Estimated by a model fitted to DFT

film of Nb5Ge3(101) on trigonal GeO2(10-10) by ML-r2SCAN+rVV10 (remark: this method failed a lab check: work of separation) => work of separation 3.58 J/m²
film of PtCoO2(01-12) on PrMg(110) by ML-r2SCAN+rVV10 => work of separation 3.35 J/m²
Sr(001) on TaC(001) (rock salt structure) by ML-r2SCAN+rVV10 (remark: this method has passed no lab check, and failed one on pairs that react) => work of separation 1.38 J/m²
Pa-3 PdAs2(111) on Pm-3m YZn(111) by ML-r2SCAN+rVV10 => work of separation 3.55 J/m²
film of tetragonal MoO2(101) on CoPt(100) by ML-r2SCAN+rVV10 => work of separation 2.54 J/m²
film of YGe3(010) on FePd(101) by ML-r2SCAN+rVV10 => work of separation 3.1 J/m²
P63/mmc NiSb(10-11) on Pnma Ca3SiO(110) by ML-r2SCAN+rVV10 (remark: this method failed a lab check: work of separation) => work of separation 1.78 J/m²
film of Ta(110) on Si2N2O(110) (sinoite type) by ML-r2SCAN+rVV10 (remark: this method failed its lab check) => work of separation 2.64 J/m²
film of hexagonal GaN(11-20) on CsAgO(110) by ML-r2SCAN+rVV10 => work of separation 0.55 J/m²
film of Nb3B2(110) on Ba5Sb4(201) by ML-r2SCAN+rVV10 (remark: this method failed a lab check: work of separation) => work of separation 1.92 J/m²
film of Y(0001) on TaSi2(0001) (C40 type) by ML-r2SCAN+rVV10 (remark: this method has passed no lab check, and failed one on pairs that react) => work of separation 3.36 J/m²
film of RbLaS2(0001) on Ag5SbS4(110) by ML-r2SCAN+rVV10 => work of separation 0.31 J/m²
film of PtTe2(0001) on BaNiF6(11-20) by ML-r2SCAN+rVV10 (remark: this method failed a lab check: work of separation) => work of separation 0.54 J/m²
Cmcm HfGe2(021) on Fddd TiGe2(111) by ML-r2SCAN+rVV10 => work of separation 1.55 J/m²
film of IrGe4(0001) on TaSe3(10-1) by ML-r2SCAN+rVV10 => work of separation 0.45 J/m²
Fd-3m LiZn(100) on Pnnm OsSb2(101) by ML-r2SCAN+rVV10 (remark: this method failed a lab check: work of separation) => work of separation 2.04 J/m²